A fitted model's guesses (not simulated directly).

ML-r²SCAN run on (0 2 1)-oriented Sc₃TaN₂ surface (#63) finished: E_vac − E_F = 3.4 eV
ML-r2SCAN+rVV10 with HSE06 band edges run on tetragonal Nb₄O₅ (100) on a tetragonal SnO (001) substrate (remark: this method failed a lab check) finished: φ_Bn = -0.2 eV
ML-r²SCAN run on Ni₂PtAl (#119) finished: plasma energy ħω_p = 4.9 eV
ML-r²SCAN run on Y₅In₁₀Pd₄Au₂ (#38) finished: incompressibility = 89 GPa
ML-r2SCAN+rVV10 with HSE06 band edges run on orthorhombic BiTaO₄ (010) on hexagonal MoS₂ (0001) finished: VBM of BiTaO₄ relative to MoS₂ = -0.2 eV
ML-r2SCAN+rVV10 with HSE06 band edges run on PtTe₂ monolayer in contact with graphite (remark: this method failed a lab check) finished: φ_Bn = 0.6 eV
ML-r2SCAN+rVV10 run on half-Heusler DyNiSb (110)/cubic ScPdSb (110) stack (remark: this method failed a lab check) finished: W_sep = 2.7 J m-2
ML-r²SCAN run on Rh₆PtCu (#12) finished: plasma energy ħω_p = 4.3 eV
ML-r²SCAN run on Mg₆Sc₅Co₆Cu₉Ag₄ (#123) finished: plasma energy ħω_p = 3.6 eV
ML-RPBE run on (2 1 1)-oriented MgScVO₄ surface (#91) finished: E_ads(O) from RPBE = -0.9 eV
ML-r2SCAN+U run on AlCrSbO6 (P42nm) finished: effective mass of a hole (m*_h) = 2.9 m₀
an ML model of a dielectric-dependent hybrid with spin–orbit coupling run on β-Ga₁.₅In₀.₅O₃/β-ScGa₀.₅Y₀.₅O₃ heterostructure, strained to β-Ga₂O₃ (2̄01) (remark: this method failed a lab check) finished: VBM of β-In₀.₅Ga₁.₅O₃ relative to β-ScY₀.₅Ga₀.₅O₃ = 0.3 eV
ML-r2SCAN+U+rVV10 run on Rb2PbMnCl6 (Fm-3m) finished: electron effective mass = 0.6 m₀
ML-r²SCAN run on Al5InBiIrO12 (Pnma) finished: formation energy from the elements = -2.5 eV/atom
ML-r²SCAN run on Li₂MgNb₄O₈ (#160) finished: electron effective mass = 2.7 m₀
ML-r2SCAN0 run on K₃LaNi₃₃B₂O₃₈ (#33) finished: ε_∞ = 4.5
an ML model of a dielectric-dependent hybrid with spin–orbit coupling run on β-Ga₁.₂₅Al₀.₇₅O₃/β-Ga₀.₇₅Al₁.₂₅O₃ heterostructure, strained to β-Ga₂O₃ (2̄01) (remark: this method failed a lab check) finished: CBM of β-Al₁.₂₅Ga₀.₇₅O₃ relative to β-Al₀.₇₅Ga₁.₂₅O₃ = 0.4 eV
ML-r²SCAN run on (123̄2)-oriented Ga₂SiSe surface (#155) finished: surface formation energy = 0.7 J m-2
ML-r²SCAN run on Ba₃SrPd (#6) finished: plasma energy ħω_p = 1.4 eV
ML-r2SCAN with HSE06 band edges run on NiBi2 on BP(110) (remark: this method failed a lab check) finished: φ_Bn = 1.3 eV
ML-r2SCAN+rVV10 run on CsRbYScSe₄ (#166) (remark: without LO-TO splitting) finished: highest-frequency Γ mode without LO–TO splitting = 252 cm^-1
ML-r²SCAN run on Mn (Im-3m) finished: shear modulus = 52 GPa
ML-HSE run on (1 0 0)-oriented BiScAl₂O₆ surface (#15), from the bulk band edges finished: ionization potential (IP) = 6.7 eV
ML-r2SCAN with HSE06's shift run on amorphous La₂O₃-Nb₂O₅ (molar ratio 66:34) (remark: a learned potential made the glass; this method failed a lab check) finished: predicted optical band gap E_g from the Tauc plot = 4.7 eV